Machine-learning estimates, not calculations

estimated r2SCAN+rVV10 run on RbSmS2(10-14) [R-3m]/RbTmS2(10-14) [R-3m] finished: W_sep = 1 J m⁻²
estimated r2SCAN+rVV10 run on Sc5Si3(10-10) [P63/mcm]/WSe2(0001) [P63/mmc] (remark: this method failed a lab check: work of separation) finished: W_sep = 1.2 J m⁻²